Y6WO12 (11-20) surface in R-3, from the bulk band edges by ML-r2SCAN meta-GGA → ionization potential 4.34 eV
Cu2MoO5 (10-1) surface in C2/m, from the bulk band edges by ML-r2SCAN meta-GGA → ionization potential 6.67 eV
Ac2Ge2BRh3O13 (31-2) surface in P1, from the bulk band edges by ML-HSE06 hybrid DFT → ionization potential 6.13 eV
YbKO2 (01-15) surface in R-3m, from the bulk band edges by ML-r2SCAN meta-GGA → ionization potential 3.28 eV
Ba3V2H2O5 (114) surface in Immm, from the bulk band edges by ML-r2SCAN meta-GGA → ionization potential 2.80 eV
Bi5PS6 (13-3) surface in C2/m, from the bulk band edges by ML-r2SCAN meta-GGA → ionization potential 4.93 eV
iron disulfide (FeS2) in Pnnm, (100) surface plane, from the bulk band edges by ML-HSE06 hybrid DFT → ionization potential 6.40 eV
C9H13NOS2 (010) surface in P21/m, from the bulk band edges by ML-HSE06 hybrid DFT → ionization potential 5.53 eV
NiZn2O3 (201) surface in C2/m, from the bulk band edges by ML-HSE06 hybrid DFT → ionization potential 6.01 eV
MgBi2MoPb2O9 (110) surface in Fm-3m, from the bulk band edges by ML-r2SCAN meta-GGA → ionization potential 5.58 eV
KPr2OsO6 (010) surface in P21/c, from the bulk band edges by ML-r2SCAN meta-GGA (remark: 4f levels left out) → ionization potential 4.28 eV
C4H6CuO5 (110) surface in Pmn21, from the bulk band edges by ML-r2SCAN meta-GGA → ionization potential 6.00 eV